# Machine-learning estimates for known or invented materials (not simulated directly)

Calculations on W2AlB2 (201) (space group P4/mbm) with ML-r2SCAN yield a work function φ of 4.7 eV. With ML-r2SCAN, we obtain for HgCa7Te8 (space group P-42m) a predicted bandgap of 1.9 eV. With ML-r2SCAN, we obtain for Ca4RhSi2 (space group R-3m) an ωp of 2.5 eV. With ML-PBEsol, we obtain for Ta4Ti2W3N6 (space group C2/m) an E_form of -1.1 eV per atom. Calculations on Rb2K3AuP2 (space group P63/mmc) with ML-r2SCAN yield a r2SCAN-BTE orientationally averaged lattice thermal conductivity at 300 K in the isotopically pure limit of 0.7 W m-1 K-1. With an ML model of a learned potential, we obtain for amorphous Al57Mg38Ta5 oxide a mass density ρm of 3.3 g/cm³. Calculations on ZnZrF6 (space group Fm-3m) with ML-HSE06 yield a high-frequency dielectric constant of 2.0. Calculations on Ca2YUO5N (110) (space group Cmc21) with ML-r2SCAN yield a VBM depth below vacuum of 4.5 eV. With ML-r2SCAN, we obtain for Ta3P2Te (001) (space group Immm) a work function φ of 4.3 eV. Calculations on AcP3O9 (401) (space group C2221) (from the bulk band edges) with ML-r2SCAN yield a VBM depth below vacuum of 8.5 eV. With ML-r2SCAN, we obtain for amorphous SiO2/HfO2 with an oxide layer of 75% Ba and 25% Ge (remark: a learned potential made the glass; this method failed a lab check; the HfO2 is largely crystalline) a threshold voltage shift of -1.13 V. With ML-r2SCAN with HSE06's shift, we obtain for a-SiAsSe (atomic ratio Si:As:Se = 20:5:75) (remark: a learned potential made the glass; this method failed a lab check) a predicted optical gap E_opt from Tauc extrapolation of 1.9 eV. Calculations on Ca2La3In11Si4Pt6 (space group P4/mmm) with ML-r2SCAN yield a shear modulus of 39 GPa. With ML-r2SCAN, we obtain for the (001) surface of Ba2Pt2Ga (space group C2/c) a work function φ of 2.3 eV. With ML-r2SCAN, we obtain for Y7CoNi4Rh6 (space group Amm2) an ωp of 2.5 eV. With ML-HSE06, we obtain for K3TeO3Br3 (space group R3) a predicted bandgap of 3.8 eV.